Estimates for ideal, clean interfaces

Crystal  Theory  Remark  Result
NiSb (10-10) grown on ZrPtGe (001)  ML-estimated r²SCAN+rVV10  -  ideal work of separation (W_sep) 2.02 J m⁻²
PtCoO2 (01-12) grown on YH2 (111)  ML-estimated r²SCAN+rVV10  -  ideal work of separation (W_sep) 2.91 J m⁻²
Fm-3m LaN(100) on Fm-3m ZrO2(110)  ML-estimated r²SCAN+rVV10  -  ideal work of separation (W_sep) 1.27 J m⁻²
LaGaO3 (001) grown on Li2Te (110)  ML-estimated r²SCAN+rVV10  -  ideal work of separation (W_sep) 1.07 J m⁻²
Be (0001) grown on MgPSe3 (0001)  ML-estimated r²SCAN+rVV10  this method failed a lab check: work of separation  ideal work of separation (W_sep) 0.25 J m⁻²
Ta2Ni (110) grown on ZnTiO3 (0001)  ML-estimated r²SCAN+rVV10  this method failed a lab check: work of separation  ideal work of separation (W_sep) 3.62 J m⁻²
SrRuO3 (010) grown on ScAl3 (100)  ML-estimated r²SCAN+rVV10  -  ideal work of separation (W_sep) 4.98 J m⁻²
Cu15Si4 (110) grown on HfTe5 (021)  ML-estimated r²SCAN+rVV10  -  ideal work of separation (W_sep) 1.34 J m⁻²
Ni3P (100) grown on AuZn (100)  ML-estimated r²SCAN+rVV10  -  ideal work of separation (W_sep) 3.29 J m⁻²
In (110) grown on FeNi3 (100)  ML-estimated r²SCAN+rVV10  -  ideal work of separation (W_sep) 2.58 J m⁻²
Fe(110) on PdCoO2(01−11) (delafossite structure)  ML-estimated r²SCAN+rVV10  this method has passed no lab check, and failed one on pairs that react  separation work 3.17 J m⁻²
Fm-3m Ag(110) on Fm-3m KH(110)  ML-estimated r²SCAN+rVV10  this method failed a lab check: work of separation  ideal work of separation (W_sep) 0.91 J m⁻²
Pm (0001) grown on Ti5Te4 (110)  ML-estimated r²SCAN+rVV10  -  ideal work of separation (W_sep) 1.73 J m⁻²
ZrCl2 (0001) grown on RbTmO2 (0001)  ML-estimated r²SCAN+rVV10  -  ideal work of separation (W_sep) 0.17 J m⁻²
TaN (10-11) [P-6m2] grown on RbDyO2 (10-11)  ML-estimated r²SCAN+rVV10  this method failed a lab check: work of separation  ideal work of separation (W_sep) 0.76 J m⁻²
Cr (110) grown on rhombohedral LaAlO3 (11-20)  ML-estimated r²SCAN+rVV10  this method failed a lab check: work of separation  ideal work of separation (W_sep) 1.95 J m⁻²